Surrogate-model predictions

ML-HSE06 predicts that the Ba_Hf-V_Hf complex in monoclinic HfO2 (P21/c) (remark: shallow levels aren't counted) has a (0/-2) level measured from the valence band maximum of 1.79 eV.
surrogate HSE06 gives Sn on Si's site next to interstitial F in 4H-SiC (remark: shallow levels aren't counted) a transition level above valence band (+1/-1) of 0.84 eV.